Estimates, from a fitted model

# ML-estimated band gap [eV]; ML-estimated thermal conductivity [W m⁻¹ K⁻¹]
Al7Na7Ge3Se2S18 3.32, 1.16
LaV4Se8 0.16, 1.30
Cs2P2Pd0.8Pt0.2Se6 1.51, 0.65
Cl5NiRb3 2.54, 0.92
Sr0.04Ba1.96NiSO6 3.97, 2.45
CeHN 1.45, 4.69
LiNb0.29Ta0.71O3 4.10, 3.36
Cd3ZnSe2Cl4 2.85, 0.91
SnInCsS4 2.77, 0.94
MgMo0.97P0.03N2 1.72, 31.2
TbOF 6.40, 5.00
RbCa0.75Mn0.25F3 7.06, 1.78
Y3Ni0.46Co0.04SiS7 1.94, 1.41
Ce2SrS4 (#220) 2.11, 1.29
Ta2Sr0.1Hg0.9O6 3.54, 2.40
SnRb5N3 (#14) 0.93, 1.30